Predictions of a model fitted to DFT for materials that may not exist (not calculations)

Compound  Space group  System  Theory  Frequency below which heat is carried (90%) [cm-1]
Cu7TiF18  Pbcn, no. 60  300 K  ML-r2SCAN+rVV10  224